Machine-learning estimates, not calculations

Compound, Method, Remark, W_sep [J/m^2]
Sb2S3(100) (Pnma)/CdP2(100) (Pna21) interface, surrogate r2SCAN+rVV10, -, 0.35
SiC(10−10) (4H type) covered by Mg(0001), surrogate r2SCAN+rVV10, this method failed its lab check, 2.4
YB-terminated aluminium diboride-type YB2(11−21) covered by Fe(110), surrogate r2SCAN+rVV10, "this method has passed no lab check, and failed one on pairs that react", 4.1
Ti3AlC2(0001) (P63/mmc)/Y3Ge4(001) (Cmcm) interface, surrogate r2SCAN+rVV10, -, 3.36
SrPd5(10-10) (P6/mmm)/TiS3(001) (P21/m) interface, surrogate r2SCAN+rVV10, this method failed a lab check: work of separation, 1.32
RuB2(001) (Pmmn)/SrSn(010) (Cmcm) interface, surrogate r2SCAN+rVV10, -, 2.48
ZrSi(111) (Cmcm)/Ta(111) (Im-3m) interface, surrogate r2SCAN+rVV10, -, 3.47
YAlO3(110) (Pnma)/ZnS(110) (F-43m) interface, surrogate r2SCAN+rVV10, -, 0.84
MnSb(10-10) (P63/mmc)/As2S3(010) (P21/c) interface, surrogate r2SCAN+rVV10, this method failed a lab check: work of separation, 0.85
KCl(110) (Fm-3m)/MgRh2O4(110) (Fd-3m) interface, surrogate r2SCAN+rVV10, -, 1.03
6H SiC(0001)B/B6As(0001) (R-3m) interface, surrogate r2SCAN+rVV10, -, 5.22
CoSn(20-21) (P6/mmm)/Cr2AlC(0001) (P63/mmc) interface, surrogate r2SCAN+rVV10, -, 3.96
Pnma Ir2Si(100) on Fd-3m YRh2(110), surrogate r2SCAN+rVV10, -, 4.44
ErMg(110) (Pm-3m)/CaHCl(001) (P4/nmm) interface, surrogate r2SCAN+rVV10, this method failed a lab check: work of separation, 0.42
PdGa(110) (P213)/Ta5Si3(110) (I4/mcm) interface, surrogate r2SCAN+rVV10, -, 3.82
K2Se(110) (Fm-3m)/BiOF(001) (P4/nmm) interface, surrogate r2SCAN+rVV10, -, 0.45